ScCrAsO6 (space group P3, trigonal) / ML-r2SCAN+U / modulus of rigidity: 97 GPa
Zn5Al3 (space group Cmmm, orthorhombic) / ML-DFT-r2SCAN / modulus of rigidity: 25.5 GPa